Estimated by a model fitted to DFT

At the estimated r2SCAN+rVV10 level, NiMnSb (111) [F-43m] on top of Pd5B2 (100) [C2/c] shows a separation work of 3.4 J/m2.